{"compound": "Nd3IrO6", "space_group": "R-3", "system": "interstitial Nd", "method": "ML-r2SCAN with HSE06 band edges", "remark": "further charges may be stable; 4f levels left out", "trap depth Ec − Et (0/-1) [eV]": 2.11}
{"compound": "BaPdS2", "space_group": "Cmcm", "system": "N on S's site", "method": "ML-r2SCAN+rVV10 with HSE06 band edges", "remark": "further charges may be stable", "trap depth Ec − Et (0/-1) [eV]": 0.01}